Machine-learning estimates, not calculations

## PdCoO₂(0001)/MgBe₂N₂(101̄1) stack
ML-estimated r²SCAN+rVV10 results
remark: this method failed a lab check: work of separation
work per unit area to separate the interface into two free surfaces: 2.5 J/m^2

## Cu(111)/polar orthorhombic hafnia-structured HfO₂(210) interface
ML-estimated r²SCAN+rVV10 results
remark: this method failed a lab check: a work of adhesion's change between two substrates
reversible work per unit area to separate the interface into two free surfaces: 1.2 J/m^2

## Pm-3m Sc3InN(110) on Pbam Ru5Si3(110)
ML-estimated r²SCAN+rVV10 results
work per unit area to separate the interface into two free surfaces: 3.3 J/m^2

## Sr₂Ta₂O₇(010)/KHoS₂(101̄4) stack
ML-estimated r²SCAN+rVV10 results
work per unit area to separate the interface into two free surfaces: 0.8 J/m^2